Estimated by a model fitted to DFT

estimated r²SCAN+rVV10 run on film of LiTl(111) on CaMg2Sb2(0001) (remark: this method failed a lab check: work of separation) finished: W_sep = 1.13 J m-2
estimated r²SCAN+rVV10 run on film of PbSb2O6(10-11) on CaGeN2(100) finished: W_sep = 2.15 J m-2
estimated r²SCAN+rVV10 run on Y(0001) on YPO4(100) (zircon structure) (remark: this method failed a lab check: a work of adhesion's change between two substrates) finished: W_sep = 1.32 J m-2
estimated r²SCAN+rVV10 run on film of PtGe2(110) on Au2O3(110) (remark: this method failed a lab check: work of separation) finished: W_sep = 3.85 J m-2